Machine-learning estimates, not calculations

1. monoclinic ZrO2 (P21/c), substitutional Ca on the Zr site with a vacant Zr site as its nearest neighbour: estimated HSE06 E_B (neutral) 1.23 eV
2. α-Al2O3, As occupying one Al site with the Mg_Al substitutional defect as its nearest neighbour: estimated HSE06 binding energy evaluated at the conduction band's bottom -0.67 eV
3. HfO2 (Pca21), Se migration by the vacancy mechanism, polar orthorhombic, on O's site, paired with a vacancy of O, charge 0: ML-estimated r2SCAN energy barrier for diffusion (excluding formation) 2.98 eV
4. HfZrO4 (Pc), extra Na atom between lattice sites with Mn occupying one Zr site as its nearest neighbour, an ordered alloy: estimated HSE06 (remark: shallow levels aren't counted) transition level above valence band (-2/-3) 5.47 eV